# Machine-learning estimates for known or invented materials (not first-principles results)

In (101)/NaTaO₃ (010) interface
functional: ML-r²SCAN+rVV10
remark: this method failed a lab check
W_sep: 0.5 J/m²

Au (001)/ZrSi (210) interface
functional: ML-r²SCAN+rVV10
remark: this method failed a lab check
W_sep: 2.8 J/m²

Al (111)/BaF₂ (111) interface
functional: ML-r²SCAN+rVV10
remark: this method failed a lab check
W_sep: 0.5 J/m²

Pd (111)/tungsten carbide-type TaN (101̄0) interface
functional: ML-r²SCAN+rVV10
remark: this method failed a lab check
W_sep: 2.5 J/m²

K (110)/PtCoO₂ (011̄2) interface
functional: ML-r²SCAN+rVV10
remark: this method failed a lab check
W_sep: 1.5 J/m²

Pt (001)/SnO₂ (100) interface
functional: ML-r²SCAN+rVV10
remark: this method failed a lab check
W_sep: 1.5 J/m²

Cu (001)/B-terminated MgB₂ (0001) interface
functional: ML-r²SCAN+rVV10
remark: this method failed a lab check
W_sep: 4.3 J/m²

Ni (111)/LaGaO₃ (010) interface
functional: ML-r²SCAN+rVV10
remark: this method failed a lab check
W_sep: 2.3 J/m²

Sr (001)/Nb-terminated Nb₂AlC (0001) interface
functional: ML-r²SCAN+rVV10
remark: this method failed a lab check
W_sep: 1.8 J/m²

Be (0001)/VSi₂ (0001) interface
functional: ML-r²SCAN+rVV10
remark: this method failed a lab check
W_sep: 3.2 J/m²

Rh (111)/N-terminated Ta₂N (1̄21̄1) interface
functional: ML-r²SCAN+rVV10
remark: this method failed a lab check
W_sep: 4.3 J/m²

Au (111)/Ta₂O₅ (100) interface
functional: ML-r²SCAN+rVV10
remark: this method failed a lab check
W_sep: 0.6 J/m²

Sn (100)/PbWO₄ (101) interface
functional: ML-r²SCAN+rVV10
remark: this method failed a lab check
W_sep: 0.4 J/m²

Ir (001)/B-terminated TiB₂ (0001) interface
functional: ML-r²SCAN+rVV10
remark: this method failed a lab check
W_sep: 5.6 J/m²

Bi (0001)/BaF₂ (111) interface
functional: ML-r²SCAN+rVV10
remark: this method failed a lab check
W_sep: 0.2 J/m²

Al (001)/LiTaO₃ (101̄0) interface
functional: ML-r²SCAN+rVV10
remark: this method failed a lab check
W_sep: 1.0 J/m²

Fe (110)/Ti-terminated Ti₅Si₃ (101̄1) interface
functional: ML-r²SCAN+rVV10
remark: this method failed a lab check
W_sep: 3.9 J/m²

Fe (110)/Ta-terminated tungsten carbide-type TaN (101̄2) interface
functional: ML-r²SCAN+rVV10
remark: this method failed a lab check
W_sep: 4.3 J/m²

RuAl (110)/Ti₂N (110) interface
functional: ML-r²SCAN+rVV10
remark: this method failed a lab check
W_sep: 3.7 J/m²

Ni (001)/W₂C (101) interface
functional: ML-r²SCAN+rVV10
remark: this method failed a lab check
W_sep: 4.5 J/m²

CoAl (110)/RuB₂ (110) interface
functional: ML-r²SCAN+rVV10
remark: this method failed a lab check
W_sep: 4.0 J/m²

W (110)/B-terminated Mo₂B (001) interface
functional: ML-r²SCAN+rVV10
remark: this method failed a lab check
W_sep: 5.6 J/m²

Al3Sc(111) on YF3(010) (β-YF3 structure)
functional: ML-r²SCAN+rVV10
remark: this method failed a lab check
W_sep: 0.4 J/m²

AgMg(110) on BaSO4(001) (baryte structure)
functional: ML-r²SCAN+rVV10
remark: this method failed a lab check
W_sep: 0.5 J/m²

Cr (110)/HfSi₂ (101) interface
functional: ML-r²SCAN+rVV10
remark: this method failed a lab check
W_sep: 3.8 J/m²

Pb (111)/YSi (111) interface
functional: ML-r²SCAN+rVV10
remark: this method failed a lab check
W_sep: 1.2 J/m²

Bi (0001)/BaO-terminated BaZrO₃ (001) interface
functional: ML-r²SCAN+rVV10
remark: this method failed a lab check
W_sep: 0.3 J/m²

Na(110) on AlN(11−20) (wurtzite structure)
functional: ML-r²SCAN+rVV10
remark: this method failed a lab check
W_sep: 0.7 J/m²

Co (0001)/Mo₂C (111) interface
functional: ML-r²SCAN+rVV10
remark: this method failed a lab check
W_sep: 3.7 J/m²

Cu₃Au (111)/GaN (112̄0) interface
functional: ML-r²SCAN+rVV10
remark: this method failed a lab check
W_sep: 1.7 J/m²

NiAl (110)/La₂SiO₅ (1̄01) interface
functional: ML-r²SCAN+rVV10
remark: this method failed a lab check
W_sep: 1.0 J/m²

Ir(111) on MgB2(10−11) (aluminium diboride structure)
functional: ML-r²SCAN+rVV10
remark: this method failed a lab check
W_sep: 4.0 J/m²